Neural-network predictions for materials that may not exist.

ML-DFT-r2SCAN gives CaZn2Co3Si3Rh3 (space group P-62m) a rms Fermi velocity of 3.0 ×10⁵ m/s.

ML-DFT-r2SCAN gives TaTi6V2Sn3 (space group No. 160) a rms Fermi velocity of 1.7 ×10⁵ m/s.